{"compound": "orthorhombic ZnCaS2", "space_group": "Pmn2_1, #31", "system": "Zn_S", "method": "ML-r2SCAN+rVV10 with HSE06 band edges", "remark": "further charges may be stable", "(+/0) CTL above the VBM [eV]": 2.16}
{"compound": "triclinic C15H15FN4O2P2", "space_group": "P-1, #2", "method": "ML-r2SCAN+rVV10", "CBM effective mass [m₀]": 7.7}
{"compound": "RhGe on O-terminated diamond(001)", "method": "ML-r2SCAN meta-GGA", "energy per unit interface area [J/m²]": -0.95}
{"compound": "monoclinic Ra3AgAsSe5", "space_group": "P2_1, #4", "method": "ML-HSE06, on the structure from r2SCAN", "optical dielectric constant ε_∞ calculated with HSE06": 5.72}
{"compound": "monoclinic Ba4Hf3TiSnO13", "space_group": "P2_1, #4", "method": "ML-r2SCAN+rVV10", "heat of formation [eV/atom]": -3.39}
{"compound": "rhombohedral NaBiF6", "space_group": "R-3, #148", "method": "ML-r2SCAN meta-GGA", "high-frequency dielectric constant": 2.08}
{"compound": "amorphous Te31Ge10S49Se10", "method": "ML-r2SCAN+rVV10", "remark": "a learned potential made the glass", "tensile modulus [GPa]": 15.6}
{"compound": "amorphous Ga40Al37Hf23 oxide", "method": "ML-r2SCAN meta-GGA", "remark": "a learned potential made the glass", "static dielectric constant": 12.0}